Estimates, from a fitted model

For each compound: ML-estimated melting point [K]; ML-estimated Debye characteristic temperature [kelvin]
PCl₅, 252 160
Pnma DyRb2Cl5, 953 171
Y₂SeO₆, 1814 467
R3̄ Na₈CeO₆, 1275 456
Dy₃Tl, 1563 169
CaEr₂Se₄, 1815 226
Cs₃ScI₆, 917 103
TlCd, 445 89.5
P2₁/c Rb₂Re₃H₃C₃S₄O₆, 734 194
Cl₇Hg₂Rb₃, 621 133